monolayer zirconium disulfide/cadmium(101̄0)
functional: ML-r²SCAN+rVV10
work of separation without relaxation: 0.52 J/m²

monoclinic Cd₃HgSe₄ (space group C2/c, monoclinic), (201̄) surface
functional: ML-r2SCAN meta-GGA
IP: 5.84 eV

In0.1875Al0.125Ga0.6875As/ZnSe0.8125Te0.1875 on GaAs(110)
functional: ML-HSE06+SOC
remark: this method failed a lab check
valence-band offset (first layer minus the second layer): 0.62 eV

hexagonal palladium monotelluride (101̄0)/orthorhombic palladium disulfide (001) interface
functional: ML-r²SCAN+rVV10
remark: this method failed a lab check
W_sep: 0.37 J/m²

amorphous Al38Hf33Si29 oxynitride with 19% N
functional: ML-r2SCAN meta-GGA
remark: a learned potential made the glass
total dielectric constant (electronic + ionic): 11.1

non-crystalline Pb₀.₇₄W₀.₂₆O₁.₅₂
functional: ML-r2SCAN meta-GGA
remark: a learned potential made the glass
total dielectric constant (electronic + ionic): 20.6

Sn3ZrO8 (space group P1), Nd on Zr's site
functional: ML-r²SCAN with HSE06 band edges
remark: further charges may be stable; 4f levels left out
(0/-) defect level above the top of the valence band: 0.98 eV

cubic silicon(100)/NaCl-type lithium iodide (100) interface, fit 2
functional: ML-r²SCAN+rVV10
remark: this method failed a lab check
W_sep: 0.46 J/m²

La₃Ir in contact with a-HfO₂
functional: ML-r2SCAN meta-GGA
remark: a learned potential made the glass; this method failed a lab check
effective work function: 3.28 eV

triclinic Cs₂O₃Ti (space group P1̄, triclinic)
functional: ML-HSEsol
formation energy: -2.48 eV/atom

NbTa3Al (space group R32)
functional: ML-DFT (PBEsol)
predicted electronic band gap: 0.00 eV

film of Zr₂Pd on SiGe(100)
functional: ML-r2SCAN meta-GGA
areal energy density of the interface: -0.52 J/m²

trigonal BaCdO₂ (space group P3₁21, trigonal), (101̄2) surface
functional: ML-r2SCAN meta-GGA
surface energy per unit area: 0.80 J/m²

In₀.₈₁₂₅Ga₀.₁₈₇₅As₀.₅P₀.₅/AlAsP (25% P) heterojunction on GaAs₀.₄₃₇₅Sb₀.₅₆₂₅(110)
functional: ML-HSE06+SOC
remark: this method failed a lab check
valence-band offset (first layer minus the second layer): 0.25 eV

triclinic Ag₂F₂₀Hg₂Mg₂Sn (space group P1̄, triclinic)
functional: ML-HSE06 hybrid DFT
predicted electronic band gap: 2.49 eV

SrAgScSe3 (space group Pnma)
functional: ML-optB86b-vdW
formation energy: -1.50 eV/atom